Machine-learning estimates, not calculations

At the ML-estimated r²SCAN+rVV10 level, a PdF4(100) [Fdd2]/MoS2(0001) [R3m] stack shows a work of separation W_sep of 0.7 J m⁻².
According to ML-estimated r²SCAN+rVV10, a W(100) [Im-3m]/Na2Se(111) [Fm-3m] stack (remark: this method failed a lab check: work of separation) has a work of separation W_sep of 0.8 J m⁻².
According to ML-estimated r²SCAN+rVV10, an ErAs(100) [Fm-3m]/Pt3Ge(101) [I4/mcm] stack has a work of separation W_sep of 2.2 J m⁻².
At the ML-estimated r²SCAN+rVV10 level, P-3m1 MgBr2(0001) on R-3m NaYS2(0001) shows a work of separation W_sep of 0.3 J m⁻².
At the ML-estimated r²SCAN+rVV10 level, P42/nmc ZrO2(001) on P-3m1 MgBe2N2(0001) shows a work of separation W_sep of 1 J m⁻².
According to ML-estimated r²SCAN+rVV10, Fm-3m Al(100) on P6/mmm CoSn(0001) has a work of separation W_sep of 3.6 J m⁻².
According to ML-estimated r²SCAN+rVV10, Fm-3m Pt(100) on P63/mmc Os(10-11) has a work of separation W_sep of 5.6 J m⁻².
At the ML-estimated r²SCAN+rVV10 level, a ScS(100) [Fm-3m]/NbP(001) [I41md] stack shows a work of separation W_sep of 2.2 J m⁻².